At the ML-r2SCAN meta-GGA level, In3AsSe6 (Cm) shows a static dielectric constant of 26.

According to ML-r2SCAN0, Ba2TeO5 (P2/m) has a static dielectric constant of 15.

According to ML-r2SCAN meta-GGA, Mg3CdSb4 (P21) has a static dielectric constant of 19.

According to ML-r2SCAN meta-GGA, Sb1 Se3 Y1 (No. 11) has a static dielectric constant of 20.

According to ML-r2SCAN+U+rVV10 and HSE06, F6 Na1 U1 (No. 225) has a static dielectric constant of 4.6.

According to ML-r2SCANh, As10 Hg1 Mg4 Si5 (No. 82) has a static dielectric constant of 12.

According to ML-r2SCAN and r2SCAN+rVV10, Bi1 Br5 H6 I4 N1 (No. 9) has a static dielectric constant of 11.

At the ML-r2SCAN and HSE06 level, C1 Ca3 O5 (No. 140) shows a static dielectric constant of 14.

At the ML-r2SCAN and r2SCAN+rVV10 level, BiSeI (bismuth selenoiodide) (No. 156) shows a static dielectric constant of 26.

At the ML-r2SCAN+U and HSE06 level, O12 P4 V1 (No. 60) shows a static dielectric constant of 5.8.

At the ML-r2SCAN and HSE06 level, Ta2O5 (tantala) (No. 10) shows a static dielectric constant of 33.

According to ML-r2SCAN+rVV10 and HSE06, Bi2 Cl3 (No. 12) has a static dielectric constant of 16.

At the ML-r2SCANh level, LaAsO4 (lanthanum arsenate) (No. 9) shows a static dielectric constant of 13.

According to ML-PBE0, RbCsEr4Ta2W4O24 (P2) has a static dielectric constant of 15.

At the ML-r2SCAN meta-GGA level, Fr2 Ge1 Zn1 (No. 63) shows a static dielectric constant of 16.

At the ML-r2SCAN+U and HSE06 level, Ga1 N3 V1 (No. 11) shows a static dielectric constant of 17.